The (110) surface of inverse trirutile Mn2TeO6 (P42/mnm) was studied in ML-r2SCAN+U+rVV10, where its ionization potential equals 6.96 eV.

Within ML-hybrid DFT (HSE06), Ti2BaTeO8 (C2/m) is found to have a predicted band gap of 4.45 eV.

indium phosphide (100) covered by BeCu was studied in ML-r2SCAN with HSE06 band edges (remark: this method failed a lab check), where its electron barrier equals 0.33 eV.

Within an ML model of a dielectric-dependent hybrid + SOC, the β-Al0.5In0.25Ga1.25O3/β-Al2O3 interface grown on β-Al0.25Ga1.75O3(−201) (remark: this method failed a lab check) is found to have an electron barrier from the first layer into the second of 1.47 eV.

Within ML-r2SCAN+rVV10 with HSE06 band edges, the CaGeN2 (001) [I-42d]/cadmium telluride (110) [F-43m] interface is found to have a valence offset (film less substrate) of -0.57 eV.

Within ML-DFT (r2SCAN), Os4Ta3Li (R-3m) is found to have a shear modulus of 142 GPa.

Within ML-DFT (r2SCAN), Hf3Rh5 on AlAs(110) is found to have an interface energy of 0.85 J/m².

strontium molybdate (001) [I41/a]/tin(IV) fluoride (001) [I4/mmm] was studied in ML-r2SCAN+rVV10 (remark: this method failed a lab check), where its work of separation equals 0.46 J/m².

Within ML-DD-RSH-CAM, B on the O site in TiSr2O3F2 (P4/nmm) (remark: further charges may be stable) is found to have a transition level above valence band (0/-1) of 4.57 eV.

Within ML-DFT (r2SCAN), Ni2Co2Ga3ZnSr2 (P-4m2) is found to have a shear modulus of 35.5 GPa.

An O-site vacancy in MoLa6Cd4O16 (I-43m) was studied in ML-r2SCAN with HSE06 band edges (remark: further charges may be stable), where its transition level above valence band (+1/0) equals 3.22 eV.

PtMgCa2O6 (P21/c) was studied in ML-DFT (r2SCAN), where its plasma frequency equals 1.23 eV.